Machine-learning estimates, not calculations

Crystal & Case & Method & E_bind for Fermi energy at the valence band edge (positive = bound) [eV] \\
\hline
α-quartz silica & gallium-for-silicon substitution paired with an interstitial vanadium atom & surrogate DFT-HSE06 & 1.43 \\